A machine-learned model estimated all of the following values to approximate the stated functional; they are not calculations or measurements. Some random noise has been added.

Property: relaxed work of separation; system: the Ba(110)/B-ended aluminium diboride-type VB2(0001) junction incorporating 9.0 N atoms per square nanometre (remark: this method has passed no lab check, and failed one on pairs that react); surrogate r2SCAN+rVV10 value: 2.3 J/m2.
Density functional theory with surrogate r2SCAN+rVV10 puts the interfacial work of separation for MnP-type NiGe(011) covered first with O at 1/3 monolayer coverage and then with Fe(110) (remark: this method has passed no lab check, and failed one on pairs that react) at about 1.55 J/m2.
The relaxed separation work (lower of the values for leaving the impurity on the film or on the substrate) for a film of Ga(010) on FeSi-type CoSi(001) with 12.5 atoms of Cr per square nanometre at the interface (remark: this method has passed no lab check, and failed one on pairs that react), according to surrogate r2SCAN+rVV10, is 3.6 J/m2.
Method: surrogate r2SCAN+rVV10; property: work of separation; structure: Fe(110) on B-ended aluminium diboride-type TiB2(0001) with an amount of H equivalent to 1 ML trapped beneath the film (remark: this method has passed no lab check, and failed one on pairs that react); value: 3.71 J/m².
The short answer is that the surrogate r2SCAN relaxed work of separation (cost per unit area of detaching the film, with the impurity on the more favourable face) for Cu(111) on NaTaO3(010) (orthorhombic perovskite structure) with 11.1 atoms of H per square nanometre trapped beneath the film (remark: not checked against measurements) is 0.29 J/m2.
With exchange and correlation described by surrogate r2SCAN, the relaxed interfacial work of separation for Nb(110)/tetragonal zirconia-type HfO2(101) with 4.5 H atoms per square nanometre between film and substrate (remark: not checked against measurements) is about 1.47 J/m2.
This section concerns an interface holding 4.3 atoms/nm² of H between Ni(111) and Ta-ended ε-TaN-type TaN(0001) (remark: not checked against measurements), whose relaxed work of separation in surrogate r2SCAN is 4.4 J/m2.
For reference, the surrogate r2SCAN relaxed separation energy per unit area for Au(111) on Mo-ended Mo3Si(001) (A15 structure) with 5.6e14 atoms/cm² of N where the two meet (remark: not checked against measurements) is 1.0 J/m².
The relaxed film-substrate work of separation for N-ended TaN(10-12) (tungsten carbide structure) covered first with 0.46 ML of S and then with NiAl(110) (remark: this method has passed no lab check, and failed one on pairs that react), according to surrogate r2SCAN+rVV10, is about 0.64 J/m2.
We consider Au(001) in contact with Ta2B(101) (CuAl2 structure) across an interface containing 6.1 atoms/nm² of H (remark: not checked against measurements), for which the surrogate r2SCAN relaxed work of separation (cost per unit area of detaching the film, with the impurity on the more favourable face) is 2.4 J/m².
We report the surrogate r2SCAN impurity-modified work of separation for the Au(111)-on-zinc blende-type SiC(110) interface carrying a sheet density of 7.5e14 Mn atoms per cm² (remark: not checked against measurements) as 2.1 J/m2.
Modelling the Sb(0001)/ruthenium diboride-type RuB2(110) junction incorporating F at an areal density of 2.3 nm^-2 (remark: this method has passed no lab check, and failed one on pairs that react) with surrogate r2SCAN+rVV10, one finds that the work of separation (relaxed separated slabs minus the joined interface, per unit area, with the impurity on its preferred side) is 1.0 J/m².
With the surrogate r2SCAN+rVV10 functional, the film-substrate work of separation (including relaxation, with the impurity remaining on the surface where it is more stable) for an interface holding O at a coverage of 0.87 ML between Rh(111) and CoSi(001) (FeSi structure) (remark: this method has passed no lab check, and failed one on pairs that react) works out to about 1.5 J/m2.
For the In(101)/HfSi(111) (FeB structure) stack with C at 10.4 atoms per nm² between the layers (remark: this method has passed no lab check, and failed one on pairs that react), we find the surrogate r2SCAN+rVV10 separation energy per unit area (after relaxation, impurity kept on the side that minimizes the energy) to be about 1.0 J/m².
The short answer is that the surrogate r2SCAN+rVV10 work of separation (relaxed, with the impurity staying on whichever surface gives the lower energy) for Sn(100)/lithium niobate-type LiNbO3(11-20) with 2.4 atoms of S per square nanometre between film and substrate (remark: this method failed a lab check: a work of adhesion's change between two substrates) is 0.3 J/m2.
